ML estimates for possibly hypothetical materials (not simulated directly).

Task: estimate the ML-HSE result for Si₀.₂₅Sb₀.₀₉Te₀.₅₆Se₀.₁ glass (remark: a learned potential made the glass).
Answer: predicted band gap E_g excluding band-tail states 1.79 eV